Estimates from a network trained on simulations for known or invented materials (not first-principles results):

formula & space group & case & functional & remark & result \\
\hline
Pt₃Sn (111)/V₂C (111) (ζ-Fe2N structure) stack & - & - & ML-r²SCAN+rVV10 & this method failed a lab check & reversible work per unit area to separate the interface into two free surfaces 3.63 J/m2 \\
orthorhombic BPd₃₂S₃ & Pnnm & - & ML-r²SCAN & - & bulk modulus K 164 GPa \\
orthorhombic Pd₄AsP₂O & Cmcm & - & ML-r²SCAN+rVV10 & - & free-carrier plasma frequency 3.67 eV \\
tetragonal Pa-Sc-Os compound PaSc₃Os₄ & P4/mmm & - & ML-r²SCAN & - & bulk modulus K 185 GPa \\
orthorhombic tungsten chromium cobalt silicide WCrCo₂Si₂ & Pmn2₁ & (120) face & ML-r²SCAN & - & E_vac − EF 4.67 eV \\
trigonal potassium lithium cerium bromide KLiCeBr₆ & P3̄1c & - & ML-r²SCAN+rVV10 & - & hole eff. mass 10.0 m_e \\
a-Al₂O₃ with a crystalline PtC metal gate & - & - & ML-r²SCAN & a learned potential made the glass & unrelaxed W_sep 1.48 J/m2 \\
P-6m2 LiPd(10-11) on Cmc21 Ge2Br2O(100) & - & - & ML-r²SCAN+rVV10 & this method failed a lab check & work per unit area to separate the interface into two free surfaces 1.03 J/m2 \\
PtSn₂/diamond (110) interface & - & - & ML-r²SCAN with HSE06 band edges & this method failed a lab check & barrier height ΦBn 4.11 eV \\
monoclinic calcium aluminum titanium oxide Ca₃Al₂TiO₈ & P2₁ & - & ML-r²SCANh & - & ε∞ 3.58 \\
AgInAl2Te4 & I-4 & - & ML-r²SCAN+rVV10 & without LO-TO splitting & ω_max(Γ) 328 cm^-1 \\
tetragonal Ti-In-Sn compound TiIn₂Sn & P4/mmm & - & ML-r²SCAN & - & predicted electronic band gap 0.00 eV \\
Ba9Te2Se4S3 & P-1 & - & ML-r²SCAN+rVV10 & - & elastic shear modulus 21.9 GPa \\
amorphous SiO2/HfO2 with an oxide layer of Zr, at 10.9×10¹⁴ cations/cm² & - & - & ML-r²SCAN & a learned potential made the glass; this method failed a lab check; the HfO2 is largely crystalline & gate threshold voltage shift -0.091 V \\
Lu₂Si₂O₇ (010) (C2/m) covered by CoGa₃ (001) (P4₂/mnm), coincidence cell 3 & - & - & ML-r²SCAN+rVV10 with HSE06 band edges & this method failed a lab check & barrier height ΦBn 2.64 eV \\
RuB₂/Ga₂AsSb (001) interface & - & - & ML-r²SCAN with HSE06 band edges & this method failed a lab check & barrier height ΦBn 0.08 eV \\
melt-quenched amorphous germanium-silicon-tellurium-selenium (14 at.% Ge, 18 at.% Si, 50 at.% Te and 18 at.% Se) & - & - & ML-r²SCAN with HSE06's shift & a learned potential made the glass; this method failed a lab check & predicted Tauc bandgap Eg 0.96 eV \\
NaAlF₄ (010) (Cmcm) on Ta₂Ni (110) (I4/mcm) & - & - & ML-r²SCAN+rVV10 & this method failed a lab check & work per unit area to separate the interface into two free surfaces 0.91 J/m2 \\
1L arsenene supported on Zn (101̄0) & - & - & ML-r²SCAN+rVV10 with HSE06 band edges & this method failed a lab check & barrier height ΦBn 0.74 eV \\
monoclinic NbO(AsO₄) & Cc & - & ML-r²SCAN & - & hole eff. mass 4.0 m_e \\
melt-quenched amorphous Al-W-Si-O (cation ratio Al:W:Si = 56:28:16) & - & - & ML-r²SCAN & a learned potential made the glass & total dielectric constant (electronic + ionic) 7.38 \\
tetragonal gold mercury aluminum selenide AuHg₂AlSe₄ & I4̄ & Au and Hg on each other's sites, charge: 0 & ML-r²SCAN+rVV10 & - & E_f (close antisite pair) 0.27 eV \\
NdPt₂ (110) (Fd3̄m) on Cu (100) (Fm3̄m), coincidence cell 3 & - & - & ML-r²SCAN+rVV10 & this method failed a lab check & work per unit area to separate the interface into two free surfaces 2.95 J/m2 \\
tetragonal Sr-La-Cu compound SrLa₂Cu₂ & P4/mbm & (110) face & ML-RPBE & - & E_ads(H) from RPBE -0.66 eV \\